Surrogate-model predictions

* CaF2 [Fm-3m], complex formed by an In-for-Ca substitution and a Na-for-Ca substitution: ML-predicted HSE06 (remark: shallow levels aren't counted) (0/2−) defect level above the top of the valence band 8.13 eV